compound; space group; system; theory; result
Ba6AgP; P-31c; (0001) surface; ML-r2SCAN; workfunction 2.54 eV
Co11Tm3B4; P6/mmm, No. 191; Tm/Co site exchange, charge: 0; ML-r2SCAN; E_f (close antisite pair) 2.61 eV